Properties predicted by machine learning for known or invented materials (not first-principles results):

Lithium in an interstitial position (Li_i) in iron diphosphide (No. 58) (growth conditions most conducive to defect formation) was studied in ML-r2SCAN with HSE06 band edges (remark: further charges may be stable), where its formation energy with Fermi level in mid gap equals 1.56 eV. Within ML-r2SCAN+U, Ba2LuTi3O8 (No. 164) is found to have a predicted band gap of 0.48 eV. NiGe3P4 (No. 121) was studied in ML-r²SCAN, where its formation energy equals -0.13 eV per atom. Within ML-r2SCAN+rVV10, BiOBr(001) [P4/nmm]/CaTiS3(110) [Pm-3m] (remark: this method failed a lab check) is found to have a work of separation of 0.24 J/m². Ba2La3Ti3NbO15 (No. 158) was studied in an ML model of an optimally tuned hybrid with spin-orbit coupling, where its predicted band gap equals 4.71 eV. Within ML-r²SCAN, Dy6Nb2C7 (No. 225) is found to have a bulk modulus of 146 GPa. Sc5ZrCa3 (No. 193) was studied in ML-r²SCAN, where its formation energy equals 0.11 eV per atom. Within ML-r2SCAN+rVV10, a stack of two Mn3O4 monolayers (remark: this method failed a lab check) is found to have a work of separation of 0.424 J/m². Within ML-r2SCAN+rVV10 with HSE06 band edges, monolayer Bi2Se3 on a graphite electrode (remark: this method failed a lab check) is found to have an electron barrier of -0.61 eV. Within ML-r²SCAN, CdAu2F8 (No. 58) is found to have a formation energy of -1.58 eV per atom. Within ML-r²SCAN, an amorphous SiO2/HfO2 gate stack with 50% Lu–50% Sc oxide dipole layer (remark: a learned potential made the glass; this method failed a lab check; the HfO2 is largely crystalline) is found to have a threshold shift of -0.188 V. Y4Se7 (P-42m) was studied in ML-r2SCAN+rVV10 (remark: without LO-TO splitting), where its highest zone-center phonon equals 223 cm⁻¹.